Estimated by a model fitted to DFT

| crystal | functional | remark | work of separation [J/m²] |
|---|---|---|---|
| R-3c TeO3(0001) on P41212 SiO2(101) | ML-r²SCAN+rVV10 | - | 2.51 |
| Pm-3m ScPd3(100) on Cmme Pb2OClF(010) | ML-r²SCAN+rVV10 | this method failed a lab check: work of separation | 0.94 |
| Pm-3m SrMg(100) on P-3m1 BaMg2Sb2(0001) | ML-r²SCAN+rVV10 | this method failed a lab check: work of separation | 1.05 |
| Pnma Ca2SiO4(100) on I4/mcm BaTe2(112) | ML-r²SCAN+rVV10 | - | 1.08 |
| Pca2_1 HfO2(210) on Pna2_1 CdP2(110) | ML-r²SCAN+rVV10 | - | 1.03 |
| Pnma NiGe(101) on Cmcm Zr3AlN(021) | ML-r²SCAN+rVV10 | - | 4 |
| Fm-3m HgPo(100) on R-3m CaCN2(01-12) | ML-r²SCAN+rVV10 | this method failed a lab check: work of separation | 0.31 |
| P-3m1 Ba3MgNb2O9(11-20) on P21/c Ca3WO6(10-1) | ML-r²SCAN+rVV10 | - | 1.69 |
| Pm-3m BaZrO3(100) on Fddd Ag2SO4(001) | ML-r²SCAN+rVV10 | - | 1.09 |
| Fm-3m Au(100) on Pnma NiGe(001) | ML-r²SCAN+rVV10 | - | 2.38 |
| P4/nmm Ta2Se(001) on P-3m1 Ta2C(01-11) | ML-r²SCAN+rVV10 | - | 1.23 |
| P4_2/mnm NiF2(100) on F-43m InSb(100) | ML-r²SCAN+rVV10 | - | 0.5 |